Machine-learning estimates, not calculations

## diamond cubic elemental silicon in Fd-3m, nearest-neighbor Co_i–Be_Si pair
ML-hybrid DFT (HSE06) results
binding energy for Fermi level at the valence band maximum (positive means attraction): 1.15 eV

## periclase (magnesium monoxide), nearest-neighbor P_Mg–B_Mg pair
ML-hybrid DFT (HSE06) results
binding energy for B_Mg[-] + P_Mg[-] → (B_Mg-P_Mg)[2-] (positive means attraction): 3.15 eV

## wurtzite AlN in P63mc, C on N's site next to Zn on Al's site
surrogate hybrid DFT (HSE06) results
binding energy for C_N[+] + Zn_Al[+] → (C_N-Zn_Al)[2+] (positive means attraction): 2.45 eV

## bixbyite indium sesquioxide in Ia-3, nearest-neighbor Ti_In–P_O pair
ML-estimated hybrid DFT (HSE06) results
binding energy for Fermi level at the host's own trapped hole's level (positive means attraction): -0.78 eV

## hafnium zirconate in Pc, nearest-neighbor Ti_Hf–Sr_Hf pair, ordered alloy phase
estimated hybrid DFT (HSE06) results
binding energy for Sr_Hf[0] + Ti_Hf[0] → (Sr_Hf-Ti_Hf)[0] (positive means attraction): 0.69 eV

## 2H-molybdenum(IV) sulfide, nearest-neighbor Sr_Mo–In_Mo pair
ML-hybrid DFT (HSE06) results
binding energy for In_Mo[-] + Sr_Mo[0] → (In_Mo-Sr_Mo)[-] (positive means attraction): 0.73 eV

## wurtzite gallium mononitride, nearest-neighbor Li_Ga–I_N pair
estimated hybrid DFT (HSE06) results
binding energy for Fermi level at the valence band maximum (positive means attraction): 2.34 eV

## monoclinic gallia, nearest-neighbor O_i–P_O pair
estimated hybrid DFT (HSE06) results
binding energy for neutral pair from neutral constituents (positive means attraction): 1.61 eV